## ordered Mg0.25Cd0.75Se [P-43m, #215], V_Cd⁰, in the cadmium-rich limit
ML-r2SCAN meta-GGA results
ΔE_f: 3.99 eV

## Ba3Zn2Re4 [C2/m, #12]
ML-r2SCAN+rVV10 results
bulk modulus: 50.8 GPa

## Ba4Sr2As6O15 [P2_1/m, #11]
ML-HSE06 hybrid DFT results
estimated bandgap: 4.31 eV

## CuBiZrS3 [Cmcm, #63]
ML-r2SCAN meta-GGA results
remark: without LO-TO splitting
ω_max(Γ): 325 cm^-1

## Tl2Mn2CrS6 [C2/m]
ML-r2SCAN meta-GGA results
formation energy: -0.78 eV atom⁻¹

## HgZnSi2P4 [I-4], P vacancy
ML-HSE06 hybrid DFT results
remark: further charges may be stable
(0/1-) level relative to the valence band maximum: 0.96 eV

## P63/mmc Zr(10-11) on P63/m Si3N4(10-10)
ML-r2SCAN+rVV10 results
remark: this method failed a lab check
ideal work of separation: 3.81 J m-2

## Sr3Ag8TiRh3O13(001) slab [P4/nmm, #129]
ML-r2SCAN+rVV10 results
E_surf: 1.07 J m-2

## CaV3Ga4S10 [P21]
ML-r2SCAN and r2SCAN+rVV10 results
ε_∞: 6.85

## Fr4TiO4 [P2_1/c, #14]
ML-r2SCAN meta-GGA results
estimated bandgap: 3.06 eV

## HfO2–crystalline Pt3Ru interface
ML-r2SCAN meta-GGA results
remark: a learned potential made the glass
work per unit area to separate the interface without relaxation: 1.48 J m-2

## Ag2TlF5 [Pnma]
ML-r2SCAN meta-GGA results
estimated bandgap: 0.45 eV

## Ra3Sr9Bi4I4Br8 [C2/m, #12]
ML-HSE06 hybrid DFT results
estimated bandgap: 1.76 eV

## RbDyO2 [R-3m, #166], Y_Dy, Δμ at the growth limit of lowest defect ΔH_f
ML-r2SCAN with HSE06 band edges results
remark: further charges may be stable
defect formation energy E^f for a mid-gap Fermi level: -0.02 eV

## amorphous Mn oxynitride with 19% N
ML-r2SCAN+rVV10 results
remark: a learned potential made the glass
per-atom formation energy: -1.61 eV atom⁻¹

## GaAl2P3 [Cc, #9], Zn_i, Δμ at the growth limit of lowest defect ΔH_f
ML-r2SCAN with HSE06 band edges results
remark: further charges may be stable
defect formation energy E^f for a mid-gap Fermi level: 2.35 eV